{"compound": "NpSiO3", "space_group": "Pc", "system": "at 300 K", "method": "ML-r2SCAN+rVV10", "CV per unit volume [MJ/(m³ K)]": 2.23}